Learned estimates of DFT results for real and hypothetical materials (not first-principles results)

Mo4ZnAlMg2 [P-6m2]
functional: ML-r2SCAN meta-GGA
reflectance (dip in reflectance): 50.9 %

Zr2Be5AlB2 [P4/mbm]
functional: ML-r2SCAN meta-GGA
reflectance (dip in reflectance): 45.2 %